Estimates, from a fitted model

Columns: ML-estimated band gap [electron-volts]; ML-estimated formation enthalpy [eV/atom]; ML-estimated Young's modulus [GPa]; ML-estimated volume per atom [Å^3]
Bi2Se2.52S0.48 = 0.38 -0.30 52 28
NdAlS3O12 = 7.40 -2.27 79 12.9
Al0.25In0.75As = 0.95 -0.37 78 26
Bi1.5Sb0.5Te1.3Se1.7 = 0.23 -0.22 49.9 30
Co2S3 = 0.52 -0.53 151 14.8
Al2CuAgS4 = 3.31 -0.97 75 19.6
Cs4Hg0.6Ni0.4Se4HO0.5 = 1.44 -0.98 17.0 35
MoBi2ZnO7 = 2.90 -1.66 84 14.3
KInS1.92Se0.08 = 3.01 -1.15 36.0 27
Ga0.99Ge0.01I3 = 2.86 -0.60 15.2 41
CdGa1.98Al0.02O4 = 3.54 -2.02 166 11.3
Sn2SbS1.76Se0.24I3 (Cmcm) = 1.56 -0.40 25.5 33
Ir6In32Se21 = 0.92 -0.50 66 25
AlMn2PrBa2Te7 = 1.29 -1.23 43.1 33
Os2Cu2O7 = 0.30 -0.98 185 10.7
CuTi0.8W0.2P2Se6 = 0.91 -0.44 37.1 23
SmNaSe2 = 2.85 -1.91 60 26
SiFeAg2S4 = 2.14 -0.56 55 20
LaTbS3 = 2.19 -2.40 88 24
Ti2ZrN4 = 0.99 -1.63 376 10.1
AgSrCsF6 = 2.53 -2.57 35.5 18.2
NaYP2Se6 (R-3) = 2.12 -0.89 34.5 26
B2WO6 = 3.57 -2.36 90 11.6
GaAs0.99N0.01 (F-43m) = 1.30 -0.40 112 23
SmAgGeS4 = 2.55 -1.10 59 22
TmCsO2 = 4.82 -3.03 123 18.0
Si0.3Ge0.7O2 (P3221) = 6.30 -2.30 79 12.9
Li2CaP2O7 = 7.83 -2.88 79 11.8
ZnCu2Si0.25As0.75Te4 (I-4) = 0.83 -0.22 57 27
Sn6EuN9 = 1.62 -0.20 231 13.3
Rb2Li4Gd4S9 = 3.02 -1.99 65 23
NiCl2O6 (P21/c) = 4.60 -0.31 42.9 13.4